# ML estimates for materials that may not exist (not first-principles results)

Q: What does ML-DFT (r2SCAN) give for BaTe3S7 [P63/mmc]?
A: The average lattice thermal conductivity κ_L at 300 K without isotope scattering (Boltzmann transport equation, r2SCAN) is 0.72 W/m-K.

Q: What does ML-DFT (r2SCAN) give for LiSbO2 [P63/mmc] (at 300 K)?
A: The lattice thermal conductivity without isotope scattering is 4.5 W/m-K.

Q: What does ML-DFT (r2SCAN) give for Cs4ZnGeBi2Te2 [C2]?
A: The average lattice thermal conductivity κ_L at 300 K without isotope scattering (Boltzmann transport equation, r2SCAN) is 0.303 W/m-K.

Task: estimate the ML-DFT (r2SCAN) result for Mg3In4Ga2Si3N12 [Cmmm].
Answer: average lattice thermal conductivity κ_L at 300 K without isotope scattering (Boltzmann transport equation, r2SCAN) 18.1 W/m-K